Surrogate-model predictions

{"formula": "Si3N4", "sg": "P63/m", "case": "Be migration by the interstitial mechanism, β-phase, charge 0", "xc": "ML-predicted r²SCAN", "migration barrier [eV]": 0.6}
{"formula": "HfO₂", "sg": "Pca2₁, orthorhombic", "case": "C-W pair (CO–WHf)", "xc": "surrogate HSE", "pair binding energy for neutral pair from neutral constituents (positive means attraction) [eV]": 3.14}
{"formula": "sinoite (Si₂N₂O)", "case": "La-P pair (LaSi–PSi)", "xc": "ML-HSE", "pair binding energy for La_{Si}¹⁺ + P_{Si}¹⁺ → (La_{Si}-P_{Si})²⁺ (positive means attraction) [eV]": 0.1}
{"formula": "4H-SiC", "case": "Se-Ti pair (SeC–TiSi)", "xc": "surrogate HSE", "pair binding energy for neutral pair from neutral constituents (positive means attraction) [eV]": 1.33}
{"formula": "zinc-blende Si₀.₅Ge₀.₅", "sg": "F4̄3m, cubic", "case": "Se-H pair (Se_{Ge}–Hᵢ), an ordered alloy", "xc": "surrogate HSE", "pair binding energy for Fermi energy at the conduction band edge (positive means attraction) [eV]": 0.64}
{"formula": "diamond cubic Si", "case": "Pd-Pt pair (PdSi–PtSi)", "xc": "ML-HSE", "pair binding energy for Pd_{Si}⁰ + Pt_{Si}¹⁺ → (Pd_{Si}-Pt_{Si})¹⁺ (positive means attraction) [eV]": 1.1}
{"formula": "wurtzite GaN", "sg": "P6₃mc, hexagonal", "case": "vacancy-O pair (V_{N}–Oᵢ)", "xc": "ML-predicted HSE", "pair binding energy for V_{N}¹⁺ + Oᵢ²⁻ → (V_{N}-Oᵢ)¹⁻ (positive means attraction) [eV]": 2.83}
{"formula": "CaF2", "sg": "Fm-3m", "case": "O on F's site next to Zn on Ca's site", "xc": "ML-predicted HSE", "remark": "shallow levels aren't counted", "(1-/3-) CTL above the VBM [eV]": 8.77}